Compound, Space group, System, Method, Remark, Result
ordered AlP0.125As0.875, #216, "As monovacancy (V_As), growth conditions giving the lowest defect formation energy", ML-r2SCAN with HSE06 band edges, further charges may be stable, defect formation energy at mid-gap 2.76 eV
Hf2PdPtAu2, I4/mmm, -, ML-r2SCAN, -, incompressibility 186 GPa